Estimates, from a fitted model

# ML-estimated energy gap [eV]; ML-estimated thermal expansion coefficient [10⁻⁶/K]; ML-estimated Debye θ [K]; ML-estimated average volume per atom [Å³/atom]; ML-estimated elastic modulus [GPa]
Co1.9Rh1.1O4 1.58 9.5 410 10.50 151
Sn2SeS 0.96 15.3 200 25.4 48.8
Sm0.48Ti1.52O2.28N0.66 0.43 10.6 570 11.27 243
Cl13NRe3Ti 1.58 21.7 150 25.7 19.6
Mg0.94Zn0.06Te 3.37 5.3 200 32.4 34.5
Zn0.88Cu0.12O 2.92 5.0 410 11.81 110
Cs6SiSeO8 4.04 28.6 180 22.7 30.3
Zn3Fe2Br2O5 [I4/mmm] 2.21 11.4 300 15.57 74
FeV(TeO4)2 2.09 10.5 350 13.17 93
Tl2Cu2Sn0.94Ge0.06S4 1.46 13.1 200 22.7 45.1
Na4La3V3Ru2O18 1.61 11.0 380 13.31 89
Rb2NaLuCl6 7.14 31.8 200 29.1 28.6
LiAsPbS1.1Se1.9 [Pmn21] 1.50 19.1 180 23.9 33.6
B0.94Ge0.06 1.91 6.4 1100 7.87 388
Rb2PtSe8 1.50 28.1 160 28.9 26.5
RbIn0.96Tl0.04Hf2S6 [R-3m] 2.05 13.5 200 27.1 42.0
TlSbSe3 1.07 17.7 140 28.0 30.1
Ga2PdSe4 1.51 10.6 210 23.7 52
ClFeMg2O3 2.30 10.8 480 13.10 115
Ni3Sn2Au2O8 1.83 7.9 340 11.78 144
CsSbN2O6 3.56 26.3 230 15.70 35.6
Cu0.125Co0.375GePb1.75O4 2.69 12.0 260 15.19 72
BaY2S4 2.95 11.7 300 25.4 83
Ba2CuV0.2P1.8O8 2.83 10.0 330 15.47 73
Na1.2Li0.8TeMo3O12 3.21 18.5 310 13.37 60
SiOSe 4.23 11.9 250 21.9 35.5
Ba2MgAs2 1.18 14.4 210 31.7 52
Tb0.0032Bi0.0368Te0.06Pb0.98Se0.98 0.23 19.3 170 29.1 65
NaTiAg3Se4 1.63 15.0 160 25.4 27.7
LaCl2.85Br0.15 6.59 22.6 230 27.0 40.9
DyCdAgS3 [P21/c] 2.27 11.5 230 22.0 65
Lu2TiMnS6 0.87 11.2 280 20.6 82